ML-r2SCAN meta-GGA predicts that the neutral Ir vacancy (V_Ir) in Ir3Y5 [P63/mcm] (at the Ir-rich extreme) has a formation energy of 2.20 eV. ML-r2SCAN meta-GGA gives a neutral O vacancy in Zn4La6O13 [I-43m] (O-rich) a formation energy of 4.43 eV. ML-r2SCAN meta-GGA predicts that a neutral Zr vacancy in Zr2FeBi2Ir2Rh2 [C2] (Zr-rich) has a formation energy of 3.47 eV. ML-r2SCAN meta-GGA gives the neutral O vacancy (V_O) in Sn3Sr2BaO6 [R-3m] (at the O-rich extreme) a formation energy of 4.48 eV. ML-r2SCAN meta-GGA predicts that the neutral Pt vacancy (V_Pt) in SnPtMg4 [P6/mmm] (at the Pt-rich extreme) has a formation energy of 2.64 eV. ML-r2SCAN meta-GGA predicts that the neutral Au vacancy (V_Au) in GaAuLa [P63/mmc] (at the Au-rich extreme) has a formation energy of 1.89 eV. ML-r2SCAN meta-GGA gives the neutral O vacancy (V_O) in NbKSeO6 [P312] (at the O-rich extreme) a formation energy of 1.37 eV. ML-r2SCAN meta-GGA predicts that the neutral N vacancy (V_N) in MoTa2N5 [P21/c] (at the N-rich extreme) has a formation energy of 0.91 eV. ML-r2SCAN meta-GGA gives a neutral Cr vacancy in K3CrS4 [Fmm2] (Cr-rich) a formation energy of 4.28 eV. ML-r2SCAN meta-GGA predicts that the neutral O vacancy (V_O) in HfLu2BaO6 [C2] (at the O-rich extreme) has a formation energy of 6.85 eV. ML-r2SCAN meta-GGA gives a neutral O vacancy in V2WO8 [Cm] (O-rich) a formation energy of 1.41 eV. ML-r2SCAN meta-GGA predicts that the neutral C vacancy (V_C) in Sc4C2Sb [Cmcm] (at the C-rich extreme) has a formation energy of 1.72 eV. ML-r2SCAN meta-GGA gives the neutral O vacancy (V_O) in α-bismuth tantalate (at the O-rich extreme) a formation energy of 4.35 eV. ML-r2SCAN meta-GGA gives the neutral Ca vacancy (V_Ca) in Zn7CaO8 [P3m1] (at the Ca-rich extreme) a formation energy of 8.48 eV. ML-r2SCAN meta-GGA gives the neutral H vacancy (V_H) in CH [R-3m] (at the H-rich extreme) a formation energy of 2.20 eV. ML-r2SCAN+rVV10 predicts that the neutral Se vacancy (V_Se) in Sn4Nb2Ra6Se19 [P1] (at the Se-rich extreme) has a formation energy of 0.84 eV. ML-r2SCAN+rVV10 gives the neutral S vacancy (V_S) in PdHg8Ag16Ge8S31 [P1] (at the S-rich extreme) a formation energy of 1.20 eV. ML-r2SCAN meta-GGA predicts that the neutral Ni vacancy (V_Ni) in Ga4Si6Ni3Bi12P [I-42m] (at the Ni-rich extreme) has a formation energy of 1.42 eV. ML-r2SCAN meta-GGA predicts that the neutral Cu vacancy (V_Cu) in SnCdCu2Te4 [I-4] (at the Cu-rich extreme) has a formation energy of 0.21 eV. ML-r2SCAN meta-GGA gives the neutral S vacancy (V_S) in IrSrS3 [C2/c] (at the S-rich extreme) a formation energy of 1.40 eV. ML-r2SCAN meta-GGA gives a neutral Zn vacancy in BaZn3GeN4 [Cm] (Zn-rich) a formation energy of 2.86 eV. ML-r2SCAN meta-GGA predicts that the neutral N vacancy (Vac_N) in CoV3N [Cmcm] (at the N-rich extreme) has a formation energy of 3.59 eV. ML-r2SCAN meta-GGA gives a neutral Mn vacancy in Mg2MnB6 [Pbam] (Mn-rich) a formation energy of 3.24 eV. ML-r2SCAN meta-GGA predicts that the neutral Ti vacancy (V_Ti) in TiGa2ZnO6 [Imm2] (at the Ti-rich extreme) has a formation energy of 14.45 eV. ML-r2SCAN meta-GGA predicts that the neutral Si vacancy (V_Si) in Cu5Si2O7 [Cc] (at the Si-rich extreme) has a formation energy of 8.31 eV. ML-r2SCAN meta-GGA predicts that the neutral O vacancy (V_O) in TiNbO7P [P1] (at the O-rich extreme) has a formation energy of 4.25 eV. ML-HSE06 hybrid DFT gives the neutral O vacancy (V_O) in RbPSeO6 [P312] (at the O-rich extreme) a formation energy of 1.68 eV. ML-r2SCAN+rVV10 gives the neutral Li vacancy (V_Li) in Li6TeS2 [I4/mmm] (at the Li-rich extreme) a formation energy of 2.39 eV. ML-r2SCAN+U gives a neutral O vacancy in Sr2MnTeO6 [C2/m] (O-rich) a formation energy of 3.56 eV. ML-r2SCAN meta-GGA gives the neutral Cs vacancy (V_Cs) in CsTeF6 [R-3m] (at the Cs-rich extreme) a formation energy of 5.10 eV. ML-r2SCAN+rVV10 predicts that the neutral S vacancy (V_S) in Be10Zn3S13 [P63] (at the S-rich extreme) has a formation energy of 3.95 eV. ML-r2SCAN meta-GGA gives a neutral Hf vacancy in CaHfCu10 [Pmmm] (Hf-rich) a formation energy of 2.51 eV.